Output of a DFT surrogate for real and hypothetical materials (not first-principles results).

When Al<sub>10</sub>Ge<sub>19</sub>S<sub>18</sub>Te<sub>53</sub> glass is calculated with ML-HSE06 (remark: a learned potential made the glass), the predicted bandgap energy with band tails omitted is 1.50 eV.

When Al<sub>0.39</sub>Y<sub>0.32</sub>La<sub>0.25</sub>Si<sub>0.04</sub>O<sub>1.52</sub> glass is calculated with ML-r²SCAN (remark: a learned potential made the glass), the predicted electronic band gap taking tail states into account is 4.17 eV.

We ran ML-r2SCAN+D3 on Se<sub>64</sub>Si<sub>14</sub>Te<sub>22</sub> glass (remark: a learned potential made the glass) and found that its predicted bandgap energy with band tails omitted is 1.43 eV.

We ran ML-r2SCAN+D3 on amorphous Si37As5S58 (remark: a learned potential made the glass) and found that its predicted bandgap energy with band tails omitted is 2.71 eV.

When As<sub>46</sub>Sb<sub>14</sub>Se<sub>40</sub> glass is calculated with ML-HSE06 (remark: a learned potential made the glass), the predicted bandgap energy with band tails omitted is 1.84 eV.

When As<sub>4</sub>Ge<sub>62</sub>S<sub>20</sub>Te<sub>14</sub> glass is calculated with ML-HSE06 (remark: a learned potential made the glass), the predicted bandgap energy with band tails omitted is 1.47 eV.

We ran ML-HSE06 on Si<sub>0.72</sub>Ti<sub>0.21</sub>Sr<sub>0.07</sub>O<sub>1.93</sub> glass (remark: a learned potential made the glass) and found that its predicted electronic band gap taking tail states into account is 4.70 eV.

We ran ML-HSE06 on Ge<sub>26</sub>Se<sub>59</sub>Si<sub>15</sub> glass (remark: a learned potential made the glass) and found that its predicted bandgap energy with band tails omitted is 2.33 eV.

When amorphous Al57Si28La15 oxide is calculated with ML-r²SCAN (remark: a learned potential made the glass), the predicted electronic band gap taking tail states into account is 4.26 eV.

We ran ML-r²SCAN on Si<sub>0.82</sub>Ta<sub>0.12</sub>Mg<sub>0.06</sub>O<sub>x</sub>N<sub>y</sub> glass (N/(N+O) = 0.2) (remark: a learned potential made the glass) and found that its predicted electronic band gap taking tail states into account is 2.79 eV.

We ran ML-r²SCAN on Te<sub>0.82</sub>Sc<sub>0.18</sub>O<sub>1.91</sub> glass (remark: a learned potential made the glass) and found that its predicted electronic band gap taking tail states into account is 2.45 eV.

We ran ML-r2SCAN+D3 on As<sub>8</sub>Ga<sub>5</sub>Ge<sub>20</sub>S<sub>52</sub>Te<sub>15</sub> glass (remark: a learned potential made the glass) and found that its predicted bandgap energy with band tails omitted is 1.69 eV.

When amorphous Si52Mg48 oxide is calculated with ML-HSE06 (remark: a learned potential made the glass), the predicted electronic band gap taking tail states into account is 5.39 eV.

We ran ML-r²SCAN on amorphous Si59Ho26Al11Y4 oxide (remark: a learned potential made the glass) and found that its predicted electronic band gap taking tail states into account is 4.60 eV.

We ran ML-r²SCAN on Si<sub>0.68</sub>Al<sub>0.18</sub>Ta<sub>0.14</sub>O<sub>1.98</sub> glass (remark: a learned potential made the glass) and found that its predicted electronic band gap taking tail states into account is 3.89 eV.

When amorphous Si33As7Te60 is calculated with ML-r2SCAN+D3 (remark: a learned potential made the glass), the predicted bandgap energy with band tails omitted is 1.34 eV.